{"compound": "interface of Ga0.9375Al0.0625Sb with Ga0.875In0.125Sb on In0.375Al0.625Sb(001)", "method": "ML-HSE06+SOC", "remark": "this method failed a lab check", "electron barrier from the first layer into the second [eV]": -0.08}
{"compound": "interface of In0.625Ga0.375As0.6875P0.3125 with In0.5Al0.5As0.375P0.625 on InP(110)", "method": "ML-HSE06+SOC", "remark": "this method failed a lab check", "electron barrier from the first layer into the second [eV]": 0.58}